Machine-learned estimates follow: all values approximate what the named method would give, and none is a calculation or measurement. Some random noise has been added.

The ML-estimated r2SCAN data give the dopant segregation energy for one As atom in place of a host Ge atom at an interface site in the Ta5Si3/Ge(001) stack (remark: an idealized interface) as about -1.2 eV.
As for an interface between Al (fcc) and Si(110) containing an interstitial vanadium atom (remark: an idealized interface), the solute segregation energy (energy with the dopant at its preferred interface site less that with it in the semiconductor) with ML-estimated r2SCAN comes out at -3.2 eV.
ML-estimated r2SCAN interface segregation energy for interstitial Au sitting between the amorphous Al0.6Nd0.4O1.5 film and the Si(001) surface (remark: an idealized interface; a learned potential made the glass): -0.6 eV.
With the ML-estimated r2SCAN functional, the segregation energy (final minus initial energy as the dopant leaves the semiconductor interior for the best interface site) for an interface between Zn and Si(001) containing one S atom in place of a host Si atom (remark: an idealized interface) works out to -2.1 eV.
For the interfacial dopant segregation energy for the Pd_i defect at the interface between C49-TiSi2 and Ge(001) (remark: an idealized interface), the ML-estimated r2SCAN value is -2.1 eV.
Note on C on a host lattice site placed at the Na-on-SiGe(110) interface (remark: an idealized interface): interface segregation energy (referenced to the dopant inside the semiconductor, negative if the best interface site attracts it) with ML-estimated r2SCAN is -0.23 eV.
